Properties predicted by machine learning for real and hypothetical materials

an ML model of a dielectric-dependent hybrid+SOC run on junction between CaSnO3 and Ba0.5Sr0.5TiO3 on a (001) PbSn0.75Ti0.25O3 substrate (remark: this method failed a lab check) finished: ΔEc (Ba0.5Sr0.5TiO3 relative to CaSnO3) = -0.4 eV
ML-r2SCAN+rVV10 run on amorphous Ge44P8Se39Te9 (remark: a learned potential made the glass) finished: mass density (ρ) = 4.7 g/cc
ML-r2SCAN+rVV10 run on Ba1 Ga16 Ni7 O32 [C2/m, monoclinic] finished: predicted energy gap = 1.9 eV
ML-r2SCAN run on crystalline MgOs in contact with a-Al2O3 (remark: a learned potential made the glass) finished: unrelaxed work of separation = 3.0 J m⁻²
ML-r2SCAN run on Au2 Ir9 Mn4 Zn2 [Pm-3m, cubic] finished: electrical resistivity at 300 K = 26 micro-ohm cm
ML-HSE06 run on cubic double perovskite Sr2InSbO6, tellurium-for-antimony substitution (remark: further charges may be stable) finished: (+1/0) charge transition level above the VBM = 3.2 eV
ML-r2SCAN run on SrTi2CdSe2O12 [P-1] finished: clamped-ion dielectric permittivity ε(∞) = 4.1
ML-r2SCAN+U run on CuWO4 [C2/m], W and Cu on each other's sites, charge: 0 finished: E_f (close antisite pair) = 3.6 eV